{"formula": "non-crystalline SrO/B2O3-doped HfO2 (7.3 mol% SrO and 4.7 mol% B2O3)", "xc": "ML-r²SCAN+rVV10", "remark": "a learned potential made the glass", "elastic modulus (E) [GPa]": 133}
{"formula": "non-crystalline Ga69Si17N14 (3.050 g/cm3)", "xc": "ML-r²SCAN+rVV10", "remark": "a learned potential made the glass", "elastic modulus (E) [GPa]": 165}
{"formula": "a-Fe55P24Ta21", "xc": "ML-r2SCAN meta-GGA", "remark": "a learned potential made the glass; the modulus is about 15% above a fully relaxed glass's", "elastic modulus (E) [GPa]": 162}
{"formula": "amorphous Ir50N50 at 2.359 g/cm³", "xc": "ML-r²SCAN+rVV10", "remark": "a learned potential made the glass", "elastic modulus (E) [GPa]": 169}
{"formula": "non-crystalline Al2O3-ZrO2-La2O3-Sc2O3 (molar ratio 28.9:51.9:12.6:6.7)", "xc": "ML-r²SCAN+rVV10", "remark": "a learned potential made the glass", "elastic modulus (E) [GPa]": 124}
{"formula": "non-crystalline Sc2O3-Nb2O5 (molar ratio 71:29)", "xc": "ML-r²SCAN+rVV10", "remark": "a learned potential made the glass", "elastic modulus (E) [GPa]": 123}
{"formula": "non-crystalline SiO2-ZrO2-Al2O3 (molar ratio 53.8:36.3:9.9)", "xc": "ML-r²SCAN+rVV10", "remark": "a learned potential made the glass", "elastic modulus (E) [GPa]": 88}
{"formula": "non-crystalline Te60Se21Ge19", "xc": "ML-r²SCAN+rVV10", "remark": "a learned potential made the glass", "elastic modulus (E) [GPa]": 17.9}
{"formula": "non-crystalline WO3/SnO2-doped ZnO (10 mol% WO3 and 9 mol% SnO2)", "xc": "ML-r²SCAN+rVV10", "remark": "a learned potential made the glass", "elastic modulus (E) [GPa]": 91}
{"formula": "a-Fe55Al26Zn19", "xc": "ML-r2SCAN meta-GGA", "remark": "a learned potential made the glass; the modulus is about 15% above a fully relaxed glass's", "elastic modulus (E) [GPa]": 123}
{"formula": "amorphous Ni63Al32Ca5 oxynitride with 5% N", "xc": "ML-r²SCAN+rVV10", "remark": "a learned potential made the glass", "elastic modulus (E) [GPa]": 118}
{"formula": "non-crystalline SiO2/SnO2-doped MgO (14 mol% SiO2 and 8 mol% SnO2)", "xc": "ML-r²SCAN+rVV10", "remark": "a learned potential made the glass", "elastic modulus (E) [GPa]": 123}
{"formula": "non-crystalline Se52Ge26In22", "xc": "ML-r²SCAN+rVV10", "remark": "a learned potential made the glass", "elastic modulus (E) [GPa]": 33.1}
{"formula": "non-crystalline Te41As37Sb15Se7", "xc": "ML-r²SCAN+rVV10", "remark": "a learned potential made the glass", "elastic modulus (E) [GPa]": 20.6}
{"formula": "non-crystalline Al2O3-SrO-SiO2 (molar ratio 37:53.4:9.6)", "xc": "ML-r²SCAN+rVV10", "remark": "a learned potential made the glass", "elastic modulus (E) [GPa]": 80}
{"formula": "non-crystalline Sb83Li12S5", "xc": "ML-r²SCAN+rVV10", "remark": "a learned potential made the glass", "elastic modulus (E) [GPa]": 32.0}